Machine-learning estimates, not calculations

Hf(0001) (P6_3/mmc)/SnNb2O6(100) (C2/c) junction by ML-r²SCAN+rVV10 (remark: this method failed a lab check: work of separation) => separation work 2.04 J/m²
Ti3AlC(110) (Pm-3m)/XeF4(10-2) (P2_1/c) junction by ML-r²SCAN+rVV10 (remark: this method failed a lab check: work of separation) => separation work 9.69 J/m²
I41/amd TbPO4(100) on R-3m KYS2(0001) by ML-r²SCAN+rVV10 => separation work 0.31 J/m²
ScPt(110) (Pm-3m)/Co2MnGa(100) (Fm-3m) junction by ML-r²SCAN+rVV10 => separation work 3.6 J/m²
P63/mmc Pt2B(0001) on P-31m CaSb2O6(11-20) by ML-r²SCAN+rVV10 (remark: this method failed a lab check: work of separation) => separation work 2.26 J/m²
ScAlO3(100) (Pnma)/CoAl2O4(110) (Fd-3m) junction by ML-r²SCAN+rVV10 => separation work 1.9 J/m²
TmMg(100) (Pm-3m)/MnAl(201) (P4/mmm) junction by ML-r²SCAN+rVV10 => separation work 2.72 J/m²
La(001)–B-ended TaB2(0001) (aluminium diboride structure) interface by ML-r²SCAN+rVV10 (remark: this method has passed no lab check, and failed one on pairs that react) => ideal work of separation (W_sep) 3.65 J/m²
Sr(001)–BeAl2O4(100) (olivine structure) interface by ML-r²SCAN+rVV10 (remark: this method failed a lab check: a work of adhesion's change between two substrates) => ideal work of separation (W_sep) 2.1 J/m²
Ta2Si(112) (I4/mcm)/SiO2(101) (P4_12_12) junction by ML-r²SCAN+rVV10 (remark: this method failed a lab check: work of separation) => separation work 2.92 J/m²
Ag(111) (Fm-3m)/LaB6(111) (Pm-3m) junction by ML-r²SCAN+rVV10 => separation work 1.6 J/m²
Ni3Se2(01-12) (R32)/BiOI(001) (P4/nmm) junction by ML-r²SCAN+rVV10 (remark: this method failed a lab check: work of separation) => separation work 0.23 J/m²